# Learned estimates of DFT results for possibly hypothetical materials (not first-principles results)

1. Ba<sub>0.5</sub>Ca<sub>0.5</sub>Hf<sub>0.25</sub>Sn<sub>0.75</sub>O<sub>3</sub>/LaScO<sub>3</sub> heterostructure, pseudomorphic on Ba<sub>0.5</sub>Pb<sub>0.5</sub>TiO<sub>3</sub>(001): an ML model of a dielectric-dependent hybrid with spin–orbit coupling (remark: this method failed a lab check) electron barrier from the first layer into the second 1.75 eV
2. silicon carbide (P3m1), Al at the Si position: ML-HSE06 (remark: further charges may be stable) transition level above valence band (0/-1) 0.31 eV
3. MgZnBe<sub>2</sub>Te<sub>4</sub> (I-4), Mg-on-Zn antisite defect, in the growth that favours it most: ML-r2SCAN+rVV10 with HSE06 band edges (remark: further charges may be stable) formation energy with Fermi level in mid gap 0.02 eV
4. Nb3Cr2In (Pm): ML-r2SCAN, from the Fermi surface mean plasma frequency 2.25 eV
5. Co<sub>2</sub>SiNiO<sub>7</sub> (R-3): ML-r2SCAN+U (remark: without LO-TO splitting) highest zone-center phonon frequency 801 cm⁻¹
6. ScGa3 on AlN(0001): ML-r2SCAN interface energy 1.42 J/m²
7. TiNi2Ga on ZnS(001): ML-r2SCAN interface energy 0.38 J/m²
8. In<sub>0.0625</sub>Al<sub>0.25</sub>Ga<sub>0.6875</sub>N/Al<sub>0.125</sub>Ga<sub>0.875</sub>N heterostructure, pseudomorphic on In<sub>0.375</sub>Ga<sub>0.625</sub>N(0001): ML-HSE06 with spin–orbit coupling (remark: this method failed a lab check) hole barrier from the first layer into the second -0.05 eV